Surrogate-model predictions

- diamond cubic Si in Fd-3m, Be on Si's site next to interstitial Mn: estimated HSE06 hybrid DFT binding energy (positive if they attract) (between neutral defects) 3.47 eV
- argutite (germanium dioxide), sulfur atom occupying an oxygen lattice site paired with a nitrogen atom occupying an oxygen lattice site (SO–NO): surrogate HSE06 hybrid DFT binding energy (positive if they attract) (N_O(0) + S_O(0) → N_O–S_O(0)) 0.17 eV
- IGZO in P2/m, monoclinic, germanium atom occupying an indium lattice site paired with antisite gallium on the oxygen sublattice (GeIn–GaO), atomically ordered alloy: ML-predicted HSE06 hybrid DFT binding energy (positive if they attract) (Ga_O(+1) + Ge_In(+1) → Ga_O–Ge_In(+2)) 0.63 eV
- cubic yttrium oxide, nitrogen atom occupying an oxygen lattice site paired with a carbon atom occupying an oxygen lattice site (NO–CO): ML-predicted HSE06 hybrid DFT binding energy (positive if they attract) (C_O(0) + N_O(-1) → C_O–N_O(-1)) 0.96 eV
- beta-gallium oxide in C2/m, monoclinic, titanium atom occupying a gallium lattice site paired with a strontium atom occupying a gallium lattice site (TiGa–SrGa): surrogate HSE06 hybrid DFT binding energy (positive if they attract) (Fermi level at mid-gap) 0.67 eV
- 2H-molybdenum disulfide, nitrogen atom occupying a sulfur lattice site paired with an iodine atom occupying a sulfur lattice site (NS–IS): ML-HSE06 hybrid DFT binding energy (positive if they attract) (I_S(+1) + N_S(-1) → I_S–N_S(0)) 0.6 eV
- alpha-quartz SiO2 in P3221, B on Si's site next to Li on Si's site: ML-HSE06 hybrid DFT binding energy (positive if they attract) (B_Si(-1) + Li_Si(0) → B_Si–Li_Si(-1)) 1.86 eV
- α-alumina in R3̄c, rhombohedral, sodium interstitial paired with a vacant oxygen site (Naᵢ–Va(O)): ML-estimated HSE06 hybrid DFT binding energy (positive if they attract) (v_O(-1) + Na_i(+1) → v_O–Na_i(0)) 2.34 eV
- ferroelectric orthorhombic hafnium oxide, cobalt interstitial paired with a strontium atom occupying a hafnium lattice site (Coᵢ–Sr(Hf)): ML-estimated HSE06 hybrid DFT binding energy (positive if they attract) (Sr_Hf(0) + Co_i(+3) → Sr_Hf–Co_i(+3)) 0.51 eV
- wurtzite ZnO in P63mc, Cu on Zn's site next to Se on O's site: ML-predicted HSE06 hybrid DFT binding energy (positive if they attract) (Cu_Zn(+1) + Se_O(+2) → Cu_Zn–Se_O(+3)) 0.56 eV
- MgO in Fm-3m, B on Mg's site next to C on Mg's site: surrogate HSE06 hybrid DFT binding energy (positive if they attract) (B_Mg(+1) + C_Mg(-2) → B_Mg–C_Mg(-1)) 3.68 eV
- HfSiO4 in I41/amd, Mg on Hf's site next to N on O's site: ML-estimated HSE06 hybrid DFT binding energy (positive if they attract) (Mg_Hf(-1) + N_O(+4) → Mg_Hf–N_O(+3)) 4.11 eV